Estimated by a model fitted to DFT

- HfB2 (11-20) on a cubic La (110) substrate: ML-estimated r²SCAN+rVV10 ideal work of separation 3.5 J/m²
- Ba2BiSbO6 (10-14) on a NaBr (110) substrate: ML-estimated r²SCAN+rVV10 ideal work of separation 0.61 J/m²
- LaRh (010) on a CuCl (110) substrate: ML-estimated r²SCAN+rVV10 (remark: this method failed a lab check: work of separation) ideal work of separation 1.39 J/m²
- SrPo (100) on a ZnGa2Se4 (100) substrate: ML-estimated r²SCAN+rVV10 ideal work of separation 0.22 J/m²
- Fd-3m HfW2(111) on Fm-3m Ir2P(111): ML-estimated r²SCAN+rVV10 ideal work of separation 5.11 J/m²
- HfB12 (100) on a MoP (10-10) substrate: ML-estimated r²SCAN+rVV10 ideal work of separation 2.8 J/m²
- Ti5Te4 (100) on a Be (0001) substrate: ML-estimated r²SCAN+rVV10 ideal work of separation 0.6 J/m²
- NdPt2 (110) on a PdSb2 (110) substrate: ML-estimated r²SCAN+rVV10 ideal work of separation 2.52 J/m²